Predictions of a model fitted to DFT for real and hypothetical materials (not calculations)

ML-r2SCAN predicts that Y3Lu15Mg6N22 [P2/c] has a static permittivity of 52.8.
ML-r2SCAN predicts that RbTaV2O8 [Pnma] has a static permittivity of 13.8.
ML-PBE0 predicts that RbFeZnH6 [Pnma] has a static permittivity of 7.9.
ML-r2SCAN gives Sr13La2Ti16O48 [R3m] a static permittivity of 125.
ML-HSEsol predicts that Zn3CdTe2Se2 [C2/m] has a static permittivity of 9.8.
ML-r²SCAN and r²SCAN+rVV10 predicts that ditin trisulfide [P2_1/m] has a static permittivity of 27.1.
ML-r²SCAN and r²SCAN+rVV10 gives AgClO4·2H2O [P-1] a static permittivity of 6.05.
ML-r²SCAN and r²SCAN+rVV10 predicts that SrLa2ZrSe8 [P4_122] has a static permittivity of 18.1.